Output of a DFT surrogate for known or invented materials.

cubic Al1 Ir1 Rh1 Sn1 in F-43m, no. 216 | ML-r2SCAN | −Re(ε)/Im(ε) at a wavelength of 633 nm: 0.04
TeNi3B2 in Imma | ML-r2SCAN | −Re(ε)/Im(ε) at a wavelength of 633 nm: 0.10
hexagonal Al1 Ge2 Si3 Y3 in P-62m, no. 189 | ML-r2SCAN | −Re(ε)/Im(ε) at a wavelength of 633 nm: 0.09
monoclinic Ge2 Pd8 S1 in C2/m, no. 12 | ML-r2SCAN | −Re(ε)/Im(ε) at a wavelength of 633 nm: 0.09
tetragonal Cu2 Zn7 in I4/mmm, no. 139 | ML-r2SCAN | −Re(ε)/Im(ε) at a wavelength of 633 nm: 1.03
Nb2InBi16Ru5 in Fmmm | ML-r2SCAN | −Re(ε)/Im(ε) at a wavelength of 633 nm: 0.01
orthorhombic Ca1 Cu6 Ga6 in Immm, no. 71 | ML-r2SCAN | −Re(ε)/Im(ε) at a wavelength of 633 nm: 0.38
Y4Cu3Si8Ni2Ag3 in R-3m | ML-r2SCAN | −Re(ε)/Im(ε) at a wavelength of 633 nm: 0.04
rhombohedral Al4 Zn3 in R-3, no. 148 | ML-r2SCAN | −Re(ε)/Im(ε) at a wavelength of 633 nm: 2.15
Ti2AlFe5Si3O in Amm2 | ML-r2SCAN | −Re(ε)/Im(ε) at a wavelength of 633 nm: 0.00
orthorhombic Cu3 Pd5 Rh4 Sb2 Sr1 in Pmmm, no. 47 | ML-r2SCAN | −Re(ε)/Im(ε) at a wavelength of 633 nm: 0.25
tetragonal Ga2 Mn1 Pd1 in I4/mmm, no. 139 | ML-r2SCAN | −Re(ε)/Im(ε) at a wavelength of 633 nm: 0.14
tetragonal N2 Pd1 Zr2 in I4/mmm, no. 139 | ML-r2SCAN | −Re(ε)/Im(ε) at a wavelength of 633 nm: 0.09
monoclinic Al1 Ir5 Zr6 in P2/m, no. 10 | ML-r2SCAN | −Re(ε)/Im(ε) at a wavelength of 633 nm: 0.14
monoclinic Co4 Ge1 Zr1 in C2/m, no. 12 | ML-r2SCAN | −Re(ε)/Im(ε) at a wavelength of 633 nm: 0.09
hexagonal Cu9 Mo3 Ni12 Si3 Ta1 in P-6m2, no. 187 | ML-r2SCAN | −Re(ε)/Im(ε) at a wavelength of 633 nm: 0.15
monoclinic Ag7 Fe2 Hg1 Sc8 Se1 in Pm, no. 6 | ML-r2SCAN | −Re(ε)/Im(ε) at a wavelength of 633 nm: 0.18
tetragonal Ca5 Cu1 Mg4 in P4/mmm, no. 123 | ML-r2SCAN | −Re(ε)/Im(ε) at a wavelength of 633 nm: 0.71
Sc3MoN4 in Pm-3m | ML-r2SCAN | −Re(ε)/Im(ε) at a wavelength of 633 nm: 0.54
tetragonal Ga1 Mg4 Pd1 in I422, no. 97 | ML-r2SCAN | −Re(ε)/Im(ε) at a wavelength of 633 nm: 1.29
tetragonal Al4 Ba1 Fe4 in I4/m, no. 87 | ML-r2SCAN | −Re(ε)/Im(ε) at a wavelength of 633 nm: 0.07
SrCu3Zn9 in P-421m | ML-r2SCAN | −Re(ε)/Im(ε) at a wavelength of 633 nm: 0.92
cubic Pd2 Sn1 in Fd-3m, no. 227 | ML-r2SCAN | −Re(ε)/Im(ε) at a wavelength of 633 nm: 0.46
rhombohedral O4 Sc3 Se8 Y2 Zr4 in R-3m, no. 166 | ML-r2SCAN | −Re(ε)/Im(ε) at a wavelength of 633 nm: 0.00